Estimates from a network trained on simulations for real and hypothetical materials (not calculations).

W(110) bonded to RuB2(110) (ruthenium diboride structure) by ML-r²SCAN+rVV10 (remark: this method failed a lab check) => ideal work of separation (W_sep) 5.1 J/m2
Ga(010) bonded to Al-terminated AlB2(0001) (aluminium diboride structure) by ML-r²SCAN+rVV10 (remark: this method failed a lab check) => ideal work of separation (W_sep) 1.8 J/m2
Cu3Au(111) on Ga2O3(11−20) (corundum structure) by ML-r²SCAN+rVV10 (remark: this method failed a lab check) => ideal work of separation (W_sep) 1.1 J/m2
Al3Sc(111) bonded to TaN(11−20) (ε-TaN structure) by ML-r²SCAN+rVV10 (remark: this method failed a lab check) => ideal work of separation (W_sep) 2.2 J/m2